Within ML-r²SCAN, tetragonal ZrRu₃Si₂ (P4mm, #99) is found to have an Im ε_inter at ħω = 5 eV of 10.4.
orthorhombic Sr₂PdZnMg₄ (Amm2, #38) was studied in ML-r²SCAN, where its Im ε_inter at ħω = 5 eV equals 2.31.
Within ML-r²SCAN, cubic Sr₂NbIn₆CuNi₄ (F4̄3m, #216) is found to have an Im ε_inter at ħω = 5 eV of 6.15.
Within ML-r²SCAN, cubic Sc₃SbTe₃ (Pm3̄m, #221) is found to have an Im ε_inter at ħω = 5 eV of 7.40.
monoclinic YMgFe₁₂Co₂Te₄ (C2/m, #12) was studied in ML-r²SCAN, where its Im ε_inter at ħω = 5 eV equals 7.23.
Within ML-r²SCAN, triclinic Sr₂Ca₃YAg₉Pt₂ (P1̄, #2) is found to have an Im ε_inter at ħω = 5 eV of 4.07.
Within ML-r2SCAN+rVV10, tetragonal HfRhSb₂ (P4/nmm, #129) is found to have an Im ε_inter at ħω = 5 eV of 9.8.
orthorhombic Ni₄Co₃Si (Pmm2, #25) was studied in ML-r²SCAN, where its Im ε_inter at ħω = 5 eV equals 6.26.
trigonal Ti₃CNSe (P3̄m1, #164) was studied in ML-r²SCAN, where its Im ε_inter at ħω = 5 eV equals 9.6.
Pm3In3Bi9Te19 (P-3) was studied in ML-r2SCAN+rVV10, where its Im ε_inter at ħω = 5 eV equals 5.93.
cubic ordered Ga₀.₇₅Al₀.₂₅ (Fm3̄m, #225) was studied in ML-r²SCAN, where its Im ε_inter at ħω = 5 eV equals 0.90.
BZn2Ga (P4/mmm) was studied in ML-r²SCAN, where its Im ε_inter at ħω = 5 eV equals 5.10.
Ti3PtN (Imma) was studied in ML-r²SCAN, where its Im ε_inter at ħω = 5 eV equals 10.1.
Within ML-r²SCAN, triclinic ordered SrZn₂Sn₁.₅Ge₀.₅ (P1̄, #2) is found to have an Im ε_inter at ħω = 5 eV of 5.37.
Within ML-r²SCAN, orthorhombic LaAlGe₄ (Pmma, #51) is found to have an Im ε_inter at ħω = 5 eV of 9.1.
Within ML-r²SCAN, monoclinic Li₈Ti₃Ga₁₁Ni (C2/m, #12) is found to have an Im ε_inter at ħω = 5 eV of 7.98.
Within ML-r²SCAN, hexagonal SbMn₅ (P6̄2m, #189) is found to have an Im ε_inter at ħω = 5 eV of 8.9.
hexagonal YMg₃Sn (P6₃/mmc, #194) was studied in ML-r²SCAN, where its Im ε_inter at ħω = 5 eV equals 4.54.
tetragonal SrLaHfSb₃Rh₄ (P4̄m2, #115) was studied in ML-r²SCAN, where its Im ε_inter at ħω = 5 eV equals 8.8.
hexagonal Zr₃Zn₂In₃ (P6̄2m, #189) was studied in ML-r²SCAN, where its Im ε_inter at ħω = 5 eV equals 11.5.
tetragonal La₅Ga₃Pd₅Au (P4/mmm, #123) was studied in ML-r²SCAN, where its Im ε_inter at ħω = 5 eV equals 7.52.
Within ML-r²SCAN, tetragonal Cr₂CoSnC (P4/mmm, #123) is found to have an Im ε_inter at ħω = 5 eV of 11.7.
Within ML-r²SCAN, orthorhombic LuGa₂ (Imma, #74) is found to have an Im ε_inter at ħω = 5 eV of 8.34.
Within ML-r²SCAN, Ba3In2Ga7 (R-3m) is found to have an Im ε_inter at ħω = 5 eV of 4.55.